# Output of a DFT surrogate for known or invented materials (not simulated directly)

Crystal  Symmetry  Functional  Electron effective mass m* [m_0]
CsScCaBr6  P312, no. 149  ML-r²SCAN+rVV10  21
RbKBa4SbAsO2  Pmma, no. 51  ML-r²SCAN+rVV10  0.3
WOF4  P212121  ML-r²SCAN+rVV10  12
BaNi2F6  Pnma, no. 62  ML-r²SCAN+U+rVV10  18
Cs2NaW3F12  Cm, no. 8  ML-r²SCAN+U  0.7
Na2NiCl4  P4/n  ML-r²SCAN+U+rVV10  13
K2Ba(TeO3)2  R-3m, no. 166  ML-r²SCAN  1.7
CsCr2P5O16  Pc, no. 7  ML-r²SCAN  9
Mg6Al2Ga4Se15  P2, no. 3  ML-r²SCAN+rVV10  0.24
CsLiYCl5  C2/c, no. 15  ML-r²SCAN+rVV10  1.8
ZnGe2MoO8  P2, no. 3  ML-r²SCAN  1.5
Ba3BiAlO6  P21/c, no. 14  ML-r²SCAN  1.4
C8H12BrN3O3S  P21, no. 4  ML-r²SCAN+rVV10  8
BiAu3S6  Pnma, no. 62  ML-r²SCAN+rVV10, without spin-orbit coupling, over all directions  0.6
Ba4N2BrF  R-3  ML-r²SCAN+rVV10  0.7
Bi2Se2Te  R3m, no. 160  ML-HSE06 + spin-orbit coupling  0.18